A fitted model's guesses for materials that may not exist (not calculations):

SnSe₂ monolayer supported on Cr(100) by ML-r2SCAN+rVV10 => unrelaxed work of separation W_sep 6.79 J m⁻²
h-BN monolayer supported on ZrSiSe by ML-r2SCAN+rVV10 => unrelaxed work of separation W_sep 0.27 J m⁻²